Surrogate-model predictions

When As on P's site next to S on P's site in zinc-blende InP is calculated with estimated HSE06, the neutral binding energy is -0.03 eV. When Hf on Ga's site next to Li on Ga's site in wurtzite GaN (space group P63mc) is calculated with ML-HSE06, the binding energy (positive if they attract) (Fermi level at the valence band's top) is 0.24 eV. When a Mn_i interstitial beside an extra, interstitial Be atom in zinc-blende BAs is calculated with ML-predicted HSE06, the binding energy (positive if they attract) (Be_i(0) + Mn_i(+1) → Be_i–Mn_i(+1)) is 0.67 eV. We ran ML-HSE06 on the N_C-O_i pair in diamond (C) and found that its binding energy of the neutral pair is 2.02 eV. We ran ML-HSE06 on the Li_Be-Y_Be complex in wurtzite BeO (space group P63mc) and found that its binding energy for E_F pinned at the valence band's top is 0.52 eV. When Cu on Hf's site next to Y on Hf's site in HfO2 (space group Pca21) is calculated with ML-predicted HSE06, the neutral complex dissociation energy is 1.05 eV. When Ga on Zn's site next to Y on In's site in InGaZnO4 (space group P2/m) (an ordered alloy) is calculated with surrogate HSE06, the complex binding energy for total charge +1 is 0.04 eV. We ran surrogate HSE06 on Mo on the Ga site paired with Si on the Ga site in β-Ga2O3 (space group C2/m) and found that its binding energy for Mo_Ga(+2) + Si_Ga(+1) → Mo_Ga–Si_Ga(+3) is -0.62 eV. When a Sc_B substitution beside a B atom occupying a N site in hexagonal BN is calculated with estimated HSE06, the fixed-charge binding energy (q = 0) is 0.59 eV. When interstitial N directly beside Sb on the Ge sublattice in germanium is calculated with ML-HSE06, the Fermi-level-dependent binding energy at mid-gap is 0.4 eV. When the nearest-neighbour pair of Pt at a site normally held by Si and a single N interstitial in zinc-blende SiGe (space group F-43m) (an ordered alloy) is calculated with ML-HSE06, the association energy for Pt_Si(0) + N_i(+1) → Pt_Si–N_i(+1) is 0.82 eV. When the Be_In-Mo_In complex in bixbyite In2O3 is calculated with ML-predicted HSE06, the binding energy (positive if they attract) (Be_In(-1) + Mo_In(+3) → Be_In–Mo_In(+2)) is 1.49 eV. When a Mn_Hf substitution paired with N on the O site in HfSiO4 (space group I41/amd) is calculated with estimated HSE06, the binding energy (positive if they attract) (Fermi level at mid-gap) is 0.11 eV. We ran ML-HSE06 on Ga occupying one Al site directly beside substitutional As on the N site in wurtzite AlN and found that its binding energy of the complex formed via As_N(+1) + Ga_Al(0) → As_N–Ga_Al(+1) is 0.19 eV. When one C atom in place of a host N atom adjacent to Na substituting for Si in orthorhombic Si2N2O is calculated with surrogate HSE06, the energy gain upon C_N(0) + Na_Si(-2) → C_N–Na_Si(-2) is 0.84 eV. We ran ML-HSE06 on an extra F atom between lattice sites and substitutional Nb on the W site side by side in bulk 2H-WSe2 and found that its binding energy (attraction positive) for Nb_W(-1) + F_i(-1) + h⁺ → Nb_W–F_i(-1) is 0.01 eV. When Sc on Mg's site next to interstitial Cu in B1 MgO is calculated with ML-estimated HSE06, the defect-pair binding energy for Sc_Mg(+1) + Cu_i(+2) → Sc_Mg–Cu_i(+3) is -0.87 eV. We ran estimated HSE06 on silver at a silicon site paired with boron on the silicon site in zinc-blende SiC and found that its binding energy when E_F lies at mid-gap is 0.38 eV. When Al on the Zn sublattice paired with a single In atom replacing Zn at nearest-neighbour distance in zinc-blende ZnS (space group F-43m) is calculated with ML-predicted HSE06, the energy gain upon Al_Zn(+1) + In_Zn(+1) → Al_Zn–In_Zn(+2) is -0.33 eV. When the 1NN complex of Ni at an interstitial site with the Co_i defect in monoclinic ZrO2 (space group P21/c) is calculated with estimated HSE06, the binding energy for Co_i(-1) + Ni_i(0) → Co_i–Ni_i(-1) is 0.57 eV. When a complex of a Sc vacancy and an extra, interstitial C atom in bixbyite Sc2O3 is calculated with ML-predicted HSE06, the Fermi-level-dependent binding energy at the conduction band's bottom is -1.14 eV. We ran estimated HSE06 on a B_Mo substitution paired with a Ge atom occupying a Mo site in 2H-MoS2 (space group P63/mmc) and found that its charge-conserving binding energy for B_Mo(0) + Ge_Mo(0) → B_Mo–Ge_Mo(0) is 0.41 eV. We ran estimated HSE06 on interstitial H beside substitutional Ti on the Zn sublattice in wurtzite ZnO (space group P63mc) and found that its binding energy with pair and constituents neutral is -0.34 eV. When a vacant As site as a nearest neighbour of Lu substituting for In in CuAu-I ordered InGaAs2 (an ordered alloy) is calculated with ML-predicted HSE06, the neutral-state association energy is 0.18 eV. When the Sc_Si-Co_i complex in diamond cubic Si is calculated with ML-HSE06, the charge-neutral pair binding energy is 1.66 eV. When a nearest-neighbor pair of substitutional tantalum on the zirconium sublattice and a C_Zr substitution in Hf0.5Zr0.5O2 in hafnia's polar orthorhombic form, with Hf and Zr in alternate (001) planes is calculated with ML-estimated HSE06, the binding energy for C_Zr(+2) + Ta_Zr(+1) → C_Zr–Ta_Zr(+3) is 0.23 eV. We ran ML-HSE06 on F on O's site next to Zn on Si's site in low quartz (SiO2) and found that its complex binding energy, F_O(-1) + Zn_Si(-2) → F_O–Zn_Si(-3) is -0.93 eV. We ran ML-predicted HSE06 on the S-on-O substitution as a nearest neighbour of the Si-on-Ti substitution in anatase TiO2 (space group I41/amd) and found that its stabilization energy of the pair in S_O(+2) + Si_Ti(0) → S_O–Si_Ti(+2) is 0.87 eV. When Zn on Cd's site next to Zn on Cd's site in sphalerite-type CdTe is calculated with ML-estimated HSE06, the binding energy for Zn_Cd(0) + Zn_Cd(0) → Zn_Cd–Zn_Cd(0) is 0.06 eV. When the Ag_Ga-Ni_Ga pair in zinc-blende GaAs is calculated with surrogate HSE06, the binding energy at E_F = the conduction band's bottom is -0.46 eV. When the nearest-neighbour configuration of one S atom in place of a host O atom and B on the Al sublattice in rhombohedral LaAlO3 is calculated with surrogate HSE06, the pair binding energy at total charge 0 is 0.97 eV.